Machine-learning estimates, not calculations

Formula, Space group, System, Functional, Remark, Result
α-calcium fluoride, -, (Coᵢ–S(F)) defect complex, estimated DFT-HSE06, -, pair binding energy (positive if bound) for S(F)[3+] + Coᵢ[2+] ⇌ (S(F)–Coᵢ)[5+] -1.6 eV
zincblende Si₀.₅Ge₀.₅, -, "(Sc(Ge)–Mn(Ge)) defect complex, ordered alloy structure", surrogate DFT-HSE06, -, pair binding energy (positive if bound) for Mn(Ge)[0] + Sc(Ge)[-] ⇌ (Mn(Ge)–Sc(Ge))[-] 0.19 eV
wurtzite gallium nitride, -, (Ti(Ga)–In(Ga)) defect complex, ML-predicted DFT-HSE06, -, pair binding energy (positive if bound) for Fermi energy at mid-gap 0.07 eV
monoclinic gallium oxide, -, (Crᵢ–Fe(Ga)) defect complex, ML-DFT-HSE06, -, pair binding energy (positive if bound) for Fe(Ga)[0] + Crᵢ[+] ⇌ (Fe(Ga)–Crᵢ)[+] 0.47 eV
wurtzite aluminum nitride, -, (Clᵢ–Mn(Al)) defect complex, ML-DFT-HSE06, shallow levels aren't counted, transition level ε(2+/+) measured down from the CBM 5.1 eV
rhombohedral perovskite lanthanum aluminate, -, (Lu(La)–Ge(La)) defect complex, estimated DFT-HSE06, -, pair binding energy (positive if bound) for Ge(La)[+] + Lu(La)[+] ⇌ (Ge(La)–Lu(La))[2+] 0.17 eV
tetragonal zirconia, -, "Moᵢ diffusion, charge state +3", ML-predicted DFT-r2SCAN, -, migration barrier 2.39 eV
cubic scandium oxide, -, (Zr(Sc)–Ta(Sc)) defect complex, surrogate DFT-HSE06, -, pair binding energy (positive if bound) for Fermi energy at the conduction band edge 0.23 eV
baddeleyite-type hafnium oxide, -, (Y(Hf)–P(Hf)) defect complex, ML-predicted DFT-HSE06, shallow levels aren't counted, transition level ε(2-/4-) measured from the VBM 5.29 eV
α-quartz SiO2, P3221, Na on Si's site next to Zr on Si's site, surrogate DFT-HSE06, shallow levels aren't counted, transition level ε(0/-) measured from the VBM 1.77 eV
beta-silicon nitride, -, (Ga(N)–Cd(Si)) defect complex, ML-estimated DFT-HSE06, -, pair binding energy (positive if bound) for Cd(Si)[0] + Ga(N)[3+] ⇌ (Cd(Si)–Ga(N))[3+] 5.04 eV
zinc-blende ZnS, F-43m, Ge on Zn's site next to interstitial Cr, ML-estimated DFT-HSE06, -, pair binding energy (positive if bound) for Fermi energy at the conduction band edge 0.67 eV
B3 aluminum arsenide, -, (Hᵢ–Coᵢ) defect complex, ML-DFT-HSE06, shallow levels aren't counted, transition level ε(2+/0) measured from the VBM 0.5 eV
GaAs, F-43m, "Zr migration by the interstitial mechanism, zinc-blende, charge 0", estimated DFT-r2SCAN, -, migration barrier 1.54 eV
molybdenite (molybdenum disulfide), "P6₃/mmc, hexagonal", (Ti(Mo)–Ta(Mo)) defect complex, ML-DFT-HSE06, shallow levels aren't counted, transition level ε(-/2-) measured from the VBM 0.61 eV
sphalerite zinc selenide, -, (Sb(Zn)–Ga(Zn)) defect complex, ML-estimated DFT-HSE06, -, pair binding energy (positive if bound) for Ga(Zn)[+] + Sb(Zn)[+] ⇌ (Ga(Zn)–Sb(Zn))[2+] -0.18 eV
silicon-I, -, (Pt(Si)–Ge(Si)) defect complex, surrogate DFT-HSE06, -, pair binding energy (positive if bound) for Ge(Si)[0] + Pt(Si)[2+] ⇌ (Ge(Si)–Pt(Si))[2+] 0.01 eV
CdTe, F-43m, "Se migration by the interstitial mechanism, zinc-blende, charge +1", surrogate DFT-r2SCAN, -, migration barrier 0.62 eV
hexagonal lanthanum oxide, "P3̄m1, trigonal", (F(O)–Cl(O)) defect complex, surrogate DFT-HSE06, shallow levels aren't counted, transition level ε(4+/2+) measured from the VBM 0.37 eV
diamond-cubic germanium, -, (Ba(Ge)–Al(Ge)) defect complex, estimated DFT-HSE06, -, pair binding energy (positive if bound) for Fermi energy at the conduction band edge 0.26 eV
c-indium oxide, -, (Y(In)–Mo(In)) defect complex, ML-DFT-HSE06, -, pair binding energy (positive if bound) for Mo(In)[3+] + Y(In)[0] ⇌ (Mo(In)–Y(In))[3+] 0.11 eV
zincblende indium phosphide, -, (Ga(In)–Ba(In)) defect complex, ML-predicted DFT-HSE06, shallow levels aren't counted, transition level ε(+/0) measured from the VBM 0.22 eV
HfSiO4, I41/amd, vacancy of Si next to interstitial Cl, estimated DFT-HSE06, -, pair binding energy (positive if bound) for neutral pair from neutral constituents 4.97 eV
Al2O3, C2/m, "P migration by the interstitial mechanism, θ-phase, charge +3", ML-DFT-r2SCAN, -, migration barrier 1.91 eV
wurtzite zinc oxide, -, (Hᵢ–Lu(Zn)) defect complex, ML-estimated DFT-HSE06, -, pair binding energy (positive if bound) for Fermi energy at the conduction band edge -0.27 eV
cubic yttrium oxide, -, (As(O)–Ag(Y)) defect complex, estimated DFT-HSE06, shallow levels aren't counted, transition level ε(+/0) measured from the VBM 2.57 eV
InGaAs2, P-4m2, "Ti migration by the interstitial mechanism, ordered zinc-blende, charge +3", ML-predicted DFT-r2SCAN, -, migration barrier 1.19 eV
4H-silicon carbide, "P6₃mc, hexagonal", (S(Si)–Ga(C)) defect complex, surrogate DFT-HSE06, shallow levels aren't counted, transition level ε(0/-) measured down from the CBM 0.36 eV
h-BN, P63/mmc, As on B's site next to interstitial H, estimated DFT-HSE06, -, pair binding energy (positive if bound) for neutral pair from neutral constituents 2.99 eV
YOF, R-3m, "Zr migration by the interstitial mechanism, rhombohedral, charge +4", ML-DFT-r2SCAN, -, migration barrier 2.36 eV
zincblende gallium antimonide, -, "Pdᵢ diffusion, charge state 0", ML-predicted DFT-r2SCAN, -, migration barrier 0.37 eV
alpha-quartz germanium dioxide, -, (Coᵢ–W(Ge)) defect complex, ML-DFT-HSE06, -, pair binding energy (positive if bound) for W(Ge)[0] + Coᵢ[+] ⇌ (W(Ge)–Coᵢ)[+] 0.45 eV